Machine-learning estimates, not calculations

Within ML-r2SCAN+rVV10, I41md NbAs(001) on P21/m HfS3(001) (remark: this method failed a lab check: work of separation) is found to have a work of separation of 3.16 J/m². Within ML-r2SCAN+rVV10, cubic Li2Te(111) on a tetragonal SnO2(100) substrate is found to have a work of separation of 0.68 J/m². P63/mmc Ru(10-11) on Pm-3m Ni3Ge(111) was studied in ML-r2SCAN+rVV10, where its work of separation equals 4.52 J/m². Within ML-r2SCAN+rVV10, orthorhombic TiSi(210) on a cubic YSb(100) substrate is found to have a work of separation of 1.36 J/m². orthorhombic PtSi(101) on a cubic LiI(111) substrate was studied in ML-r2SCAN+rVV10 (remark: this method failed a lab check: work of separation), where its work of separation equals 0.55 J/m². Within ML-r2SCAN+rVV10, cubic SrTl(110) on an α-Mg3Sb2(0001) substrate (remark: this method failed a lab check: work of separation) is found to have a work of separation of 1.12 J/m². orthorhombic RuB2(001) on a cubic Mg2Sn(110) substrate was studied in ML-r2SCAN+rVV10 (remark: this method failed a lab check: work of separation), where its work of separation equals 2.67 J/m². Within ML-r2SCAN+rVV10, cubic LuRh2(100) on a hexagonal MoTe2(0001) substrate (remark: this method failed a lab check: work of separation) is found to have a work of separation of 1.33 J/m². tetragonal Ti5Si4(001) on a WC-type ZrTe(11-20) substrate was studied in ML-r2SCAN+rVV10, where its work of separation equals 2.36 J/m². Within ML-r2SCAN+rVV10, cubic Cu3Au(100) on a cubic Y2Ti2O7(100) substrate (remark: this method failed a lab check: work of separation) is found to have a work of separation of 0.99 J/m². Within ML-r2SCAN+rVV10, rosiaite-type PbSb2O6(10-12) on an orthorhombic ZnGeN2(010) substrate is found to have a work of separation of 1.79 J/m². Within ML-r2SCAN+rVV10, Pnma CaTiO3(001) on I222 Ag2BaSnSe4(001) is found to have a work of separation of 0.41 J/m². L21 Co2FeAl(110) on an orthorhombic LaRh(010) substrate was studied in ML-r2SCAN+rVV10, where its work of separation equals 2.59 J/m². Within ML-r2SCAN+rVV10, C15 LuIr2(100) on a cubic Nb3Al2C(100) substrate is found to have a work of separation of 4.53 J/m². Within ML-r2SCAN+rVV10, C2/m NbAs2(20-1) on R-3m RbLuS2(0001) (remark: this method failed a lab check: work of separation) is found to have a work of separation of 0.4 J/m². Within ML-r2SCAN+rVV10, tetragonal MnGa(001) on a tetragonal SnF4(001) substrate (remark: this method failed a lab check: work of separation) is found to have a work of separation of 1.42 J/m². Within ML-r2SCAN+rVV10, cubic NiAl(110) on a β-TeO3(01-12) substrate (remark: this method failed a lab check: work of separation) is found to have a work of separation of 4.66 J/m². Cmcm HfSi2(010) on P-3c1 Mg4Ta2O9(0001) was studied in ML-r2SCAN+rVV10 (remark: this method failed a lab check: work of separation), where its work of separation equals 1.04 J/m². Within ML-r2SCAN+rVV10, zinc-blende ZnTe(100) on an orthorhombic BiInO3(110) substrate is found to have a work of separation of 0.85 J/m². Within ML-r2SCAN+rVV10, fcc Co(110) on a bcc Na(110) substrate is found to have a work of separation of 1.46 J/m². Within ML-r2SCAN+rVV10, cubic Fe3O4(100) on a rhombohedral Ba2BiSbO6(11-20) substrate (remark: this method failed a lab check: work of separation) is found to have a work of separation of 1.31 J/m². fcc Pt(100) on a cubic Ir(110) substrate was studied in ML-r2SCAN+rVV10, where its work of separation equals 4.85 J/m². tetragonal Nb4N5(100) on a monoclinic CaTiSiO5(100) substrate was studied in ML-r2SCAN+rVV10 (remark: this method failed a lab check: work of separation), where its work of separation equals 1.62 J/m². Within ML-r2SCAN+rVV10, Ce(001) in contact with Ca-terminated CaTiO3(010) (remark: this method failed a lab check: a work of adhesion's change between two substrates) is found to have a work of separation of 1.31 J/m². CsCl-type ThTe(110) on a chalcopyrite AgAlTe2(110) substrate was studied in ML-r2SCAN+rVV10 (remark: this method failed a lab check: work of separation), where its work of separation equals 0.91 J/m². tetragonal Nb3Si2(100) on a C15 MgCu2(100) substrate was studied in ML-r2SCAN+rVV10, where its work of separation equals 3.68 J/m². tetragonal Sm2O2Te(102) on a tetragonal Sr2ZnN2(001) substrate was studied in ML-r2SCAN+rVV10, where its work of separation equals 1.01 J/m². Within ML-r2SCAN+rVV10, Li(110) in contact with B-terminated YB2(0001) (remark: this method has passed no lab check, and failed one on pairs that react) is found to have a work of separation of 4.13 J/m². orthorhombic CaCl2(110) on an orthorhombic LaScO3(111) substrate was studied in ML-r2SCAN+rVV10, where its work of separation equals 0.9 J/m². tetragonal Hf2Ge(112) on a tetragonal NbPd3(112) substrate was studied in ML-r2SCAN+rVV10, where its work of separation equals 3.98 J/m². cubic Laves phase YPt2(111) on a marcasite-type NiSb2(101) substrate was studied in ML-r2SCAN+rVV10, where its work of separation equals 2.31 J/m². Within ML-r2SCAN+rVV10, Cmcm TaB(001) on Pnma NiSi(111) is found to have a work of separation of 4.4 J/m².